ML-r2SCAN+rVV10 gives TiZnSe$_6$ [P2$_1$/m] (remark: without LO-TO splitting) a highest-frequency Γ mode without LO–TO splitting of 334 1/cm.